Machine-learning estimates, not calculations

According to surrogate HSE06, Ga substituting for Si as a nearest neighbour of Se at a site normally held by Si in silicon has a pair binding energy (Ga_Si(-1) + Se_Si(+1) → Ga_Si–Se_Si(0)) of 0.99 eV. According to ML-HSE06, a complex of C on the Hf site and P in place of one O atom in HfO2 in Pca21 has a pair binding energy at total charge +5 of 4.23 eV.